# A fitted model's guesses for known or invented materials

Q: What does ML-HSE06 give for the (100) surface of Mg2TeSe in P-4m2 (from the bulk band edges)?
A: The EA is 3.3 eV.